Surrogate-model predictions

Task: estimate the ML-estimated r²SCAN+rVV10 result for the Ta₆S(001)/W₂C(010) interface.
Answer: work of separation 5.8 J m⁻²

Task: estimate the ML-estimated r²SCAN+rVV10 result for Fm-3m HfN(100) on P4/mmm MnPd(001).
Answer: work of separation 2.7 J m⁻²

Q: What does ML-estimated r²SCAN+rVV10 give for P63/mmc Pm(0001) on Fddd TiSi2(001)?
A: The work of separation is 2.9 J m⁻².

Q: What does ML-estimated r²SCAN+rVV10 give for I4/mcm Ta2B(101) on Fddd RuAl2(111) (remark: this method failed a lab check: work of separation)?
A: The work of separation is 4.8 J m⁻².

Q: What does ML-estimated r²SCAN+rVV10 give for the Dy₂O₂Te(102)/cubic ZnS(100) interface?
A: The work of separation is 0.9 J m⁻².

Q: What does ML-estimated r²SCAN+rVV10 give for the Pt(100)/Ti₃AlN(110) interface?
A: The work of separation is 6.8 J m⁻².

Task: estimate the ML-estimated r²SCAN+rVV10 result for the PtGe₂(010)/monoclinic Al₂O₃(100) interface (remark: this method failed a lab check: work of separation).
Answer: work of separation 0.4 J m⁻²

Q: What does ML-estimated r²SCAN+rVV10 give for the Rh(100)/HfW₂(100) interface?
A: The work of separation is 6.1 J m⁻².

Q: What does ML-estimated r²SCAN+rVV10 give for the Pt₂Ge(10-10)/CdBr₂(0001) interface (remark: this method failed a lab check: work of separation)?
A: The work of separation is 0.3 J m⁻².

Task: estimate the ML-estimated r²SCAN+rVV10 result for the ZrH₂(112)/Nb₂B₃(111) interface.
Answer: work of separation 3 J m⁻²

Task: estimate the ML-estimated r²SCAN+rVV10 result for the SrPd₂(111)/Pt(100) interface.
Answer: work of separation 3.1 J m⁻²

Q: What does ML-estimated r²SCAN+rVV10 give for R32 Ni3S2(10-11) on I-42m Cu2CdGeSe4(001) (remark: this method failed a lab check: work of separation)?
A: The work of separation is 1 J m⁻².

Q: What does ML-estimated r²SCAN+rVV10 give for the CuAu(001)/TiB(001) interface?
A: The work of separation is 4.1 J m⁻².

Task: estimate the ML-estimated r²SCAN+rVV10 result for a Nb(110)/CaTiO₃(100) stack (remark: this method failed a lab check: a work of adhesion's change between two substrates).
Answer: work of separation 2.1 J m⁻²

Q: What does ML-estimated r²SCAN+rVV10 give for I41/amd Sn(100) on Pnma Sb2S3(100) (remark: this method failed a lab check: work of separation)?
A: The work of separation is 0.3 J m⁻².

Task: estimate the ML-estimated r²SCAN+rVV10 result for the NbGa₃(112)/SnS(100) interface (remark: this method failed a lab check: work of separation).
Answer: work of separation 0.7 J m⁻²